Estimated by a model fitted to DFT

ML-predicted HSE06 run on HfO2 (Pca21), Al on Hf's site next to Sr on Hf's site (remark: shallow levels aren't counted) finished: (3-/-) charge transition level above the VBM = 1.87 eV